A fitted model's guesses (not first-principles results)

Within ML-r2SCAN+U, Fe₂ZnMnO₆ (space group P2₁/c) is found to have a CBM effective mass of 3.9 m0.
PaSbO₅ (space group C2/c) was studied in ML-r²SCAN, where its CBM effective mass equals 3.7 m0.
Al₂WO₅ (space group C2/m) was studied in ML-r²SCAN, where its CBM effective mass equals 3.2 m0.
CH₇NO (space group Pbca) was studied in ML-r2SCAN+rVV10, where its CBM effective mass equals 0.77 m0.
CdZnFeOF₅ (space group P2₁/c) was studied in ML-r2SCAN+rVV10, without spin-orbit coupling, over all directions, where its CBM effective mass equals 17.6 m0.
Y3WO6(FeO3) (space group P63) was studied in ML-r²SCAN, where its CBM effective mass equals 10.2 m0.
Within ML-r2SCAN+rVV10, TlGa4Bi5Cl18 (space group P422) is found to have a CBM effective mass of 1.84 m0.
Within ML-HSE06 with spin-orbit coupling where it matters, over all directions, Ca₃MgZnO₅ (space group R3̄) is found to have a CBM effective mass of 0.42 m0.